Properties predicted by machine learning (not first-principles results).

When In(101) bonded to LaOBr(001) is calculated with ML-r2SCAN+rVV10 with HSE06 band edges, the n-type barrier height is 1.23 eV.

When NiAl(110) on Ta3N5(110) (pseudobrookite structure) is calculated with ML-r2SCAN+rVV10 with HSE06 band edges, the n-type barrier height is 0.38 eV.

When Cd(0001) on BaO(001) (rock salt structure) is calculated with ML-r2SCAN+rVV10 with HSE06 band edges, the n-type barrier height is 1.43 eV.

When Pt(001) bonded to rutile-structured GeO2(110) is calculated with ML-r2SCAN+rVV10 with HSE06 band edges, the n-type barrier height is 1.05 eV.